We used a machine-learned model to estimate what the named method would give for every value below; these are not calculations or measurements. Some random noise has been added.

The entry for the Cu interstitial and the W_Ge substitutional defect side by side in SiGe, ordered as zinc blende (the real alloy is random) records the ML-estimated HSE06 binding energy (drop in energy from two distant neutral defects to one neutral pair) as 2.3 eV.
For a system consisting of the Sn-on-Ge substitution and B occupying one Ge site in adjacent positions in the SiGe, ordered as zinc blende (the real alloy is random) lattice, the ML-estimated HSE06 pair stabilization energy (energy saved by combining two neutral defects into a neutral complex) is about 0.2 eV.
Our ML-estimated HSE06 estimate of the defect-pair binding energy for the 1NN complex of the Mg-on-Ge substitution with Zn occupying one Ge site in Ge (remark: all defects neutral) is 0.77 eV.
The capture energy (drop in energy on adding one neutral interstitial to the neutral cluster) obtained with ML-estimated HSE06 for interstitial Nb held at a vacancy with three B on neighbouring lattice sites in Ge (Fd-3m) is 4.4 eV.
For a substitutional Ru atom directly beside a substitutional Fe atom in Si, ML-estimated HSE06 gives the neutral-pair binding energy as 0.8 eV.
The ML-estimated HSE06 result for the binding energy (neutral pair relative to its separate neutral parts, positive if bound) of Pt at a site normally held by Ge as a nearest neighbour of S occupying one Ge site in germanium is 1.76 eV.
